These calculated values have been blurred a little, so none is exact

| Formula | Symmetry | Case | Functional | Remark | Result |
|---|---|---|---|---|---|
| zinc-blende GaAs | - | Si at an As site paired with Te substituting for As | approximate HSE06 | - | complex binding energy for total charge 0 0.33 eV |
| wurtzite AlN | - | Ga_Al-Ti_Al pair | approximate HSE06 | - | complex binding energy, Ga_Al(0) + Ti_Al(0) → Ga_Al–Ti_Al(0) 0.25 eV |
| β-Si3N4 | P63/m | C_Si-Mg_Si pair | approximate HSE06 | the host may rearrange around C_Si–Mg_Si(+1) | binding energy (positive if they attract) (Fermi level at the valence band's top) 3.05 eV |
| InGaZnO4 | P2/m | one Sn atom in place of a host Ga atom as a nearest neighbour of interstitial F, an ordered alloy | approximate HSE06 | F_i can rearrange into a lower defect | fixed-charge binding energy (q = 0) 0.62 eV |
| monoclinic HfO2 | - | N_O-S_O complex | approximate HSE06 | N_O–S_O(+5) may not be converged; the host may rearrange around N_O(+3); a level of N_O–S_O may be missing | fixed-charge binding energy (q = +5) 1.88 eV |
| 4H-SiC | P63mc | interstitial H directly beside Cl at a site normally held by C | approximate HSE06 | Cl_C–H_i(+4) may not be converged | energy released by the reaction Cl_C(+3) + H_i(+1) → Cl_C–H_i(+4) -1.08 eV |
| zircon-type ZrSiO4 | - | N_O-V_O complex | approximate HSE06 | - | energy lowering upon pairing, N_O(-1) + v_O(0) → N_O–v_O(-1) -0.11 eV |
| hexagonal La2O3 | P-3m1 | nearest-neighbor pair of silicon on the lanthanum site and germanium replacing a lanthanum atom | approximate HSE06 | - | binding energy (positive if they attract) (Ge_La(+1) + Si_La(+1) → Ge_La–Si_La(+2)) -0.12 eV |
| orthorhombic Si2N2O | - | vacancy of Si next to interstitial H | approximate HSE06 | the host may rearrange around v_Si–H_i(0); v_Si–H_i(0) may not be converged; v_Si can rearrange into a lower defect | binding energy (positive if they attract) (between neutral defects) 4.17 eV |
| bixbyite In2O3 | - | single Si atom replacing In paired with Mg at a site normally held by In at nearest-neighbour distance | approximate HSE06 | - | binding energy (positive if they attract) (Fermi level at mid-gap) 0.32 eV |
| alpha-GaN | - | one S atom in place of a host N atom paired with a single Li atom replacing Ga at nearest-neighbour distance | approximate HSE06 | - | defect-pair binding energy for Li_Ga(-1) + S_N(+1) → Li_Ga–S_N(0) 1.45 eV |
| α-SnO | - | Ga replacing a Sn atom next to Y in place of one Sn atom | approximate HSE06 | - | stabilization energy of the pair in Ga_Sn(+1) + Y_Sn(+1) → Ga_Sn–Y_Sn(+2) 0.79 eV |
| diamond cubic Si | - | first-neighbour pair formed by substitutional P on the Si site and interstitial H | approximate HSE06 | - | complex binding energy for total charge 0 0.89 eV |
| germanium | - | Ga on Ge's site next to Sn on Ge's site | approximate HSE06 | - | binding energy when E_F lies at mid-gap 0.24 eV |
| monoclinic Ga2O3 | - | complex of the Ti_Ga substitutional defect and Si occupying one Ga site at nearest-neighbour separation | approximate HSE06 | - | pair binding energy (Si_Ga(+1) + Ti_Ga(0) → Si_Ga–Ti_Ga(+1)) 0.03 eV |
| bulk 2H-MoS2 | - | P on S's site next to a vacancy of S | approximate HSE06 | P_S–v_S(-3) has its parts in two layers | complex binding energy, P_S(-1) + v_S(-2) → P_S–v_S(-3) 0.17 eV |